Ag(111) coating on TiN(110) (rock salt structure)
functional: ML-r²SCAN+rVV10
remark: this method failed a lab check
contact angle (CA): 50 deg

rhombohedral Fe3In4Zr6Ba2 (space group R-3)
functional: ML-r2SCAN meta-GGA
Im ε_inter at ħω = 1.25 eV: 25.2

triclinic Sn4AuCu3Sr2 (space group P1)
functional: ML-r2SCAN meta-GGA
density of states at the Fermi level: 0.367 per eV per atom

monoclinic ZnCaGe2O6 (space group C2/c)
functional: ML-r²SCAN+SOC
valence-band spin-splitting constant: 0.0000 eV Å

orthorhombic Zn2NaKP2 (space group C2221)
functional: ML-r²SCAN+rVV10
elastic modulus c12: 24 GPa

monoclinic W2NdKO8 (space group C2/m)
functional: ML-r²SCAN shifted to the HSE06 gap
ideal solar cell efficiency for a 0.5 μm thick absorber with direct absorption only: 0.0 %

orthorhombic Ga5ZnV6Er5 (space group Amm2)
functional: ML-r2SCAN meta-GGA
Young's modulus: 131 GPa

rhombohedral Ni2Cs3O6 (space group R-3)
functional: ML-r²SCAN shifted to the HSE06 gap
E_onset (direct absorption, α = 10/μm): 2.55 eV

trigonal PbRhRbH6 (space group P3m1)
functional: ML-r2SCAN meta-GGA
estimated band gap including spin-orbit coupling: 2.10 eV

Ag2PbI4 (space group Cmmm)
functional: ML-r²SCAN shifted to the HSE06 gap+SOC
long-wavelength refractive index: 2.48

cubic FeNaH3 (space group Pm-3m)
functional: ML-r2SCAN meta-GGA
minimum lattice thermal conductivity κ_min: 2.06 W m-1 K-1

monoclinic PtSr2TeO6 (space group C2/m)
functional: ML-r2SCAN meta-GGA
frequency of the highest polar LO mode: 757 cm-1

Mg3MnCo8 (space group R3m)
functional: ML-r2SCAN meta-GGA
bandwidth of spin-wave excitations: 429 meV

orthorhombic CuCo3Sc4 (space group Pmm2)
functional: ML-r2SCAN meta-GGA
ρ_0λ along the best axis: 16.9 ×10⁻¹⁶ Ω m²

CuGaSi2 (space group C2/m)
functional: ML-r2SCAN meta-GGA
interband ε_2 averaged over 800–2500 nm: 18.4

cubic ScAl3(110)/tetragonal BaTiO3(210) junction
functional: ML-r²SCAN+rVV10
minimum interfacial distance: 1.87 angstrom

AgCd2InS4 (space group Pmn21)
functional: ML-r²SCANh
cell volume per atom: 25.0 Å3/atom

rhombohedral BiPd14Te13 (space group R-3m)
functional: ML-r2SCAN meta-GGA
DOS at the Fermi level: 0.538 per eV per atom

tetragonal CdAg2Cl4 (space group I-4)
functional: ML-HSE06 hybrid DFT
estimated band gap including spin-orbit coupling: 3.12 eV

tetragonal Ni2Ir2FeTi2Mg (space group P-4m2)
functional: ML-r2SCAN meta-GGA
energy of formation including the spin-orbit interaction: -0.52 eV per atom

cubic Lu5LiS8 (space group F-43m)
functional: ML-r2SCAN meta-GGA
largest piezoelectric shear constant d: 1.85 pC/N

Sr12Ag5In (space group Immm)
functional: ML-r2SCAN meta-GGA
rms band velocity at the Fermi level: 2.47 ×10⁵ m/s

tetragonal AuY (space group P4/nmm)
functional: ML-r2SCAN meta-GGA
shear-wave speed c_s: 1.78 km/s

Co2Zn2Si (space group P4/mbm)
functional: ML-r2SCAN meta-GGA
cell volume per atom: 12.3 Å3/atom